Within ML-HSE06 hybrid DFT, Ca5LuN5 (No. 12) is found to have a predicted band-gap energy of 0.45 eV. Within ML-HSE06 hybrid DFT, C10H4N4O4 (P21/c) is found to have a predicted band-gap energy of 2.81 eV. BaGa6Ag8Te3S11 (Fmmm) was studied in ML-DD-r2SCANH with spin-orbit coupling, where its predicted band-gap energy equals 1.67 eV. Within ML-HSE06 hybrid DFT, NaFr3Te2 (P-4m2) is found to have a predicted band-gap energy of 2.16 eV. Within ML-HSE06 hybrid DFT, Y4TaN5 (No. 12) is found to have a predicted band-gap energy of 0.00 eV. Within ML-HSE06 hybrid DFT, Ba2BiNbO6 (No. 38) is found to have a predicted band-gap energy of 3.33 eV. Within ML-HSE06 hybrid DFT, Ni2Cr3TaS8 (No. 51) is found to have a predicted band-gap energy of 0.15 eV. Within ML-DD-RSH-CAM with spin-orbit coupling, calcium lanthanum sulfide (CaLa2S4) (No. 1) is found to have a predicted band-gap energy of 3.00 eV. Na5Ga3F14 (No. 128) was studied in ML-HSE06 hybrid DFT, where its predicted band-gap energy equals 8.10 eV. Within ML-HSE06 hybrid DFT, BVSe4 (I222) is found to have a predicted band-gap energy of 1.10 eV. Within ML-HSE06 hybrid DFT, C8H20N4P2S2 (No. 14) is found to have a predicted band-gap energy of 4.63 eV. C2H14F4N2S2Cu (P-1) was studied in ML-HSE06 hybrid DFT, where its predicted band-gap energy equals 3.48 eV. Within ML-HSE06 hybrid DFT, BaMnS2 (R3m) is found to have a predicted band-gap energy of 2.71 eV. Y3GdO6 (No. 206) was studied in ML-HSE06 hybrid DFT, where its predicted band-gap energy equals 5.37 eV. Within ML-HSE06 hybrid DFT, ZnCd2Sb12S21 (No. 43) is found to have a predicted band-gap energy of 1.81 eV. Ag12AlGe4NbS18 (No. 8) was studied in ML-HSE06 hybrid DFT, where its predicted band-gap energy equals 1.79 eV. LiCaPaF8 (No. 82) was studied in ML-HSE06 hybrid DFT, where its predicted band-gap energy equals 6.58 eV. Within ML-HSE06+D3, Se2Hf2BaMg2 (No. 166) is found to have a predicted band-gap energy of 0.00 eV. Within ML-HSE06 hybrid DFT, Gd2CuPbI6Cl4 (No. 2) is found to have a predicted band-gap energy of 1.49 eV. Li2Cu2O3 (No. 71) was studied in ML-DD-RSH-CAM with spin-orbit coupling, where its predicted band-gap energy equals 4.20 eV. Within ML-HSE06 hybrid DFT, BaMg7O8 (No. 69) is found to have a predicted band-gap energy of 4.59 eV. Within ML-HSE06 hybrid DFT, La11InC2N3 (No. 221) is found to have a predicted band-gap energy of 0.00 eV. Within ML-HSE06 hybrid DFT, Ca2BiI (Fd-3m) is found to have a predicted band-gap energy of 1.64 eV. WAsO (No. 129) was studied in ML-HSE06 hybrid DFT, where its predicted band-gap energy equals 0.00 eV. Cs2HfAs2S6 (No. 147) was studied in ML-HSE06 hybrid DFT, where its predicted band-gap energy equals 2.65 eV. CuBe2BS4 (No. 62) was studied in ML-DD-RSH-CAM with spin-orbit coupling, where its predicted band-gap energy equals 3.87 eV. NaLiMnBr4 (No. 11) was studied in ML-HSE06 hybrid DFT, where its predicted band-gap energy equals 4.90 eV. Within ML-HSE06 hybrid DFT, HgAlSiSb3 (Cm) is found to have a predicted band-gap energy of 0.36 eV. Within ML-HSE06 hybrid DFT, MgMnO2 (No. 59) is found to have a predicted band-gap energy of 3.63 eV. Within ML-HSE06 hybrid DFT, FrLuHSeI3 (Cc) is found to have a predicted band-gap energy of 3.74 eV. Li2Nd2SbP7O24 (No. 15) was studied in ML-G0W0 with spin-orbit coupling (remark: 4f levels left out), where its predicted band-gap energy equals 7.27 eV. Within ML-HSE06 hybrid DFT, BaSc(TiO3)2 (No. 15) is found to have a predicted band-gap energy of 1.01 eV.